# Learned estimates of DFT results for real and hypothetical materials (not calculations)

formula; symmetry; method; remark; result
a-ZrO2 covered by Ca3Ti; -; ML-DFT-r2SCAN; "a learned potential made the glass; this method failed a lab check"; metal gate effective work function 3.6 eV
Tc2Ru3C; P31m; ML-DFT-r2SCAN; -; bulk resistivity at room temperature 17 μΩ-cm